Machine-learning estimates, not calculations

Q: What does surrogate HSE06 give for a defect pair of a phosphorus-for-oxygen substitution and an iron-for-gallium substitution in β-Ga2O3 (C2/m, monoclinic)?
A: The binding energy (positive if they attract) (between neutral defects) is 0.36 eV.

Q: What does surrogate HSE06 give for a defect pair of a strontium-for-boron substitution and a lithium-for-boron substitution in hexagonal BN?
A: The binding energy (positive if they attract) (Li_B(+1) + Sr_B(+1) → Li_B–Sr_B(+2)) is 2.68 eV.

Q: What does ML-HSE06 give for Cd on Zr's site next to Ge on Zr's site in monoclinic ZrO2 (P21/c)?
A: The binding energy (positive if they attract) (between neutral defects) is 0.64 eV.

Q: What does ML-predicted HSE06 give for a defect pair of a hafnium-for-gallium substitution and a beryllium-for-zinc substitution in InGaZnO4 (P2/m, monoclinic) (long-range-ordered alloy)?
A: The binding energy (positive if they attract) (Fermi level at mid-gap) is 0.18 eV.